Approximate values from a learned model for known or invented materials (not calculations)

According to ML-r²SCAN, the TiAl₃/InGaAs₂(001) metal-semiconductor junction has an interfacial energy per unit area (γ_int) of 0.86 J/m2.
At the ML-r²SCAN level, the Hf₂Ga₃/β-Ga₂O₃(100) metal-semiconductor junction shows an interfacial energy per unit area (γ_int) of -0.70 J/m2.
At the ML-r²SCAN level, YGa2 on Si(110), with segregated As shows an interfacial energy per unit area (γ_int) of 0.58 J/m2.
According to ML-r²SCAN, the Mg/CdSe(10-10) metal-semiconductor junction has an interfacial energy per unit area (γ_int) of -1.17 J/m2.
At the ML-r²SCAN level, the PdBi₂/α-Ga₂O₃(0001) metal-semiconductor junction shows an interfacial energy per unit area (γ_int) of 1.22 J/m2.
At the ML-r²SCAN level, the Ti₃Pd₅/AlN(0001) metal-semiconductor junction shows an interfacial energy per unit area (γ_int) of 1.98 J/m2.
According to ML-r²SCAN, TiSi on CdSe(000-1) has an interfacial energy per unit area (γ_int) of 0.23 J/m2.
At the ML-r²SCAN level, the PdBi₂/CdZnTe₂(001) metal-semiconductor junction shows an interfacial energy per unit area (γ_int) of 0.56 J/m2.
At the ML-r²SCAN level, the Re₃B/AlSb(001) metal-semiconductor junction shows an interfacial energy per unit area (γ_int) of 1.63 J/m2.
According to ML-r²SCAN, PdSn on SiGe(001) has an interfacial energy per unit area (γ_int) of 0.76 J/m2.
At the ML-r²SCAN level, YB12 on Si(110), with segregated Se shows an interfacial energy per unit area (γ_int) of 1.27 J/m2.
According to ML-r²SCAN, the Nb₃In/InGaAs₂(110) metal-semiconductor junction has an interfacial energy per unit area (γ_int) of 0.47 J/m2.
According to ML-r²SCAN, the ScPt/ZnS(110) metal-semiconductor junction has an interfacial energy per unit area (γ_int) of -0.30 J/m2.
At the ML-r²SCAN level, the VNi₂Ga/InAs(100) metal-semiconductor junction shows an interfacial energy per unit area (γ_int) of 0.64 J/m2.
According to ML-r²SCAN, the Ti₅Ge₃/ZnSe(001) metal-semiconductor junction has an interfacial energy per unit area (γ_int) of 0.31 J/m2.
At the ML-r²SCAN level, the AuCu₃/Cd₂SeTe(001) metal-semiconductor junction shows an interfacial energy per unit area (γ_int) of 0.84 J/m2.
At the ML-r²SCAN level, HfGe on GaN(10-10) shows an interfacial energy per unit area (γ_int) of 0.59 J/m2.
At the ML-r²SCAN level, the LaPd₅/Si(111) metal-semiconductor junction, with S segregated at the interface shows an interfacial energy per unit area (γ_int) of -1.20 J/m2.
At the ML-r²SCAN level, NbSn2 on β-Ga2O3(100) shows an interfacial energy per unit area (γ_int) of 0.91 J/m2.
According to ML-r²SCAN, the TaPd₂/GaAs(100) metal-semiconductor junction has an interfacial energy per unit area (γ_int) of 0.76 J/m2.
According to ML-r²SCAN, the La₂Sn₅/4H-SiC(000-1) metal-semiconductor junction has an interfacial energy per unit area (γ_int) of 1.51 J/m2.
According to ML-r²SCAN, the CuAl₂/GaN(0001) metal-semiconductor junction has an interfacial energy per unit area (γ_int) of -0.86 J/m2.
According to ML-r²SCAN, the FeGe/AlGaSb₂(001) metal-semiconductor junction has an interfacial energy per unit area (γ_int) of 1.40 J/m2.
According to ML-r²SCAN, the NbTe₂/Si(110) metal-semiconductor junction has an interfacial energy per unit area (γ_int) of 0.92 J/m2.